Compound  Space group  Method  700–1350 nm absorption cross section per volume of a sphere in water in the small-particle limit [μm²/μm³]
LaTa2Ga2  I4/m  ML-r²SCAN  6.45